Values estimated by a neural network for materials that may not exist (not calculations):

Compound & Space group & Method & Result \\
\hline
Mn2GaCuBi3O11 & C2/c & ML-r2SCAN+U & predicted band gap volume deformation potential -0.4 eV \\
Sr₂Pd₃KAs₄ & P4̄m2, no. 115 & ML-DFT-r2SCAN & interband contribution to ε2 at 2 eV 6.5 \\
Sm₃ReO₈ & P2₁/c, no. 14 & ML-DFT-r2SCAN & specific isochoric heat capacity cv at T = 298 K 0.30 J/(g K) \\
Mg₃₃Tl₃Te₄Se₈S₂₄ & P1, no. 1 & ML-r2SCAN+rVV10 & D_calc 3.2 g/cc \\
SrCoBeP & P4/nmm, no. 129 & ML-r2SCAN+rVV10 & absorption cross section per unit volume of a small sphere in water from 700 to 1350 nm 7.6 μm²/μm³ \\
K₃Mn₂Cr₉Cl₂₉ & R3̄, no. 148 & ML-r2SCAN+U shifted to the HSE06 gap & ordinary-ray index of refraction at a wavelength of 589 nm 2.0 \\
P4/nmm BaHfN2(001) on Fm-3m SrF2(111) & - & ML-r2SCAN+rVV10 with HSE06 band edges & conduction band offset ΔEc (positive if lower in SrF₂) -0.1 eV \\
TiRuCu & Cmcm, no. 63 & ML-DFT-r2SCAN & universal anisotropy index A^U 0.5 \\
Fr₅Sb₂Cl₂ & Cmce, no. 64 & ML-r2SCAN+rVV10 & net magnetic moment μ 0.00 μB per atom \\
LaScO3 & Pnma & ML-DFT-r2SCAN & F_vib including zero-point energy at 298 K 28 meV atom⁻¹ \\
HfSc₆Ga₅IrRu & P6̄m2, no. 187 & ML-DFT-r2SCAN & elastic tensor component C12 80 GPa \\
CuZn₈ & I4/mmm, no. 139 & ML-DFT-r2SCAN & ρ·λ 8 ×10⁻¹⁶ Ω m² \\